Estimates for ideal, clean interfaces

[ML-predicted r²SCAN+rVV10] Ta3N5(001) on top of Y3TaO7(100): interfacial work of separation = 1.78 J m-2
[ML-predicted r²SCAN+rVV10] Fd-3m YNi2(111) on Im-3m Ta(100): interfacial work of separation = 3.41 J m-2
[ML-predicted r²SCAN+rVV10] Pnma NaMgF3(101) on Pmc21 AlGaN2(100) [wurtzite (11-20)]: interfacial work of separation = 1.95 J m-2
[ML-predicted r²SCAN+rVV10] Pnma Pd3B(001) on Fd-3m Si(110) (remark: this method failed a lab check: work of separation): interfacial work of separation = 3.16 J m-2
[ML-predicted r²SCAN+rVV10] Pm-3n Mo3Si(110) on R-3m PdCoO2(01-12): interfacial work of separation = 3.22 J m-2
[ML-predicted r²SCAN+rVV10] C2/c Cu6Sn5(001) on P6/mmm LaCu2(10-11): interfacial work of separation = 2.33 J m-2
[ML-predicted r²SCAN+rVV10] TiAl(101) on top of BiGaO3(001) (remark: this method failed a lab check: work of separation): interfacial work of separation = 2.3 J m-2
[ML-predicted r²SCAN+rVV10] Os(10-10) on top of Pt2Ge3(100): interfacial work of separation = 3.73 J m-2
[ML-predicted r²SCAN+rVV10] SrCO3(101) on top of LaN(100): interfacial work of separation = 0.69 J m-2
[ML-predicted r²SCAN+rVV10] ThSe(100) on top of CuS2(100): interfacial work of separation = 3.28 J m-2
[ML-predicted r²SCAN+rVV10] Zr3GeO8(001) on top of MgCN2(01-12): interfacial work of separation = 0.81 J m-2
[ML-predicted r²SCAN+rVV10] Fm-3m Ag(111) on I4/mcm CoSn2(101): interfacial work of separation = 1.68 J m-2
[ML-predicted r²SCAN+rVV10] V3B4(110) on top of IrSi(101): interfacial work of separation = 3.62 J m-2
[ML-predicted r²SCAN+rVV10] Pt2Si(112) on top of Ti3Se4(10-10): interfacial work of separation = 1.75 J m-2
[ML-predicted r²SCAN+rVV10] Fm-3m Al(110) on Imma BaPbO3(100) (remark: this method failed a lab check: work of separation): interfacial work of separation = 4.13 J m-2
[ML-predicted r²SCAN+rVV10] TaC(100) on top of LaGa2(0001): interfacial work of separation = 1.98 J m-2